A fitted model's guesses for possibly hypothetical materials:

La3Au2Bi2 (Cmmm), neutral Bi vacancy
functional: ML-r²SCAN+rVV10
vacancy-induced change in total magnetic moment: 0.001 μ_B

Ta6GaGe (#123)
functional: ML-DFT-r2SCAN
K/G: 3.20

Ga3Mo2Ni (#123)
functional: ML-DFT-r2SCAN
elastic tensor component C33: 249 GPa

KSc2Se3 (#164)
functional: ML-DFT-r2SCAN
elastic tensor component C13: 31 GPa

Ra3MgTa2O9 (#164)
functional: ML-DFT-HSE06
reflectance in the transparent region below the gap: 0.115

CaRh12Ni6 (#166)
functional: ML-DFT-r2SCAN
ε″ (interband, 5 eV): 5.45

Ti4Ni2BN (#164)
functional: ML-DFT-r2SCAN
ε″ (interband, 1 eV): 35.2

LaCaPt4 (#216)
functional: ML-DFT-r2SCAN
unscreened Drude plasma energy: 4.22 eV

KNdPdO3 (#12), at 300 K
functional: ML-DFT-r2SCAN
median group speed of heat-conducting phonon modes: 2.87 km/s

TiTc(110) on TiSi2(001) (Fddd), lattice match 3
functional: ML-r²SCAN+rVV10
interfacial contact potential: 0.97 eV

La9Gd2BO18 (P-1)
functional: ML-r²SCAN shifted to the HSE06 gap
predicted onset energy in excess of the band gap Eg: 0.247 eV

MnFe2Cu4HgAsO10 (P2/c)
functional: ML-r²SCAN+U
m*_DOS,h: 4.9 m_0